# Properties predicted by machine learning

amorphous S54Sn17Zn16W13 oxide by ML-r2SCAN+rVV10 (remark: a learned potential made the glass) → energy of formation ΔEf -1.87 eV/atom
V₂LiK₂H₃S₈ (space group P4/mmm, tetragonal) by an ML model of a calculation of effective masses (r2SCAN on HSE06+D3's structure, without spin-orbit coupling) → average hole effective mass 1.86 m_e
CdLi₂Te₂(010) surface (space group Ibam, orthorhombic) by ML-r2SCAN → surface energy 0.21 J/m2
Y2MnIr4P3 (space group P-4m2) by ML-r2SCAN → plasma frequency 1.96 eV
Ga impurity in Ti at T = 600 K by ML-r2SCAN → Gibbs free energy of grain boundary segregation -0.25 eV
Sn₄Ag₈Nb₃TiSc₂ (space group P6̄m2, hexagonal) by ML-r2SCAN → G-modulus 43.4 GPa
SnZn₂As₂Te (space group P3m1, trigonal) by ML-r2SCAN+rVV10 → K0 59 GPa
film of AlB2-type YSi₂(101̄0) on orthorhombic Ge₂ON₂(100) by ML-r2SCAN+rVV10 with HSE06 band edges (remark: this method failed a lab check) → Schottky barrier Φn 1.60 eV
In₀.₀₆₂₅Ga₀.₉₃₇₅Sb₀.₅P₀.₅/GaAs₁₋ₓPₓ (x = 0.625) heterostructure, pseudomorphic on In₀.₀₆₂₅Al₀.₉₃₇₅As(001) by ML-HSE06 with spin–orbit coupling (remark: this method failed a lab check) → VBM of the first layer relative to the second layer 0.44 eV
MoSr₂S₄O₁₂ (space group C2/c, monoclinic) by ML-r2SCAN → hole mass 15.4 m_e
YRh2 (space group Fd-3m) by ML-r2SCAN → bulk resistivity at room temperature 27.2 μΩ·cm
HfTi5Co2Bi2P2 (space group P-4m2) by ML-r2SCAN → K0 132 GPa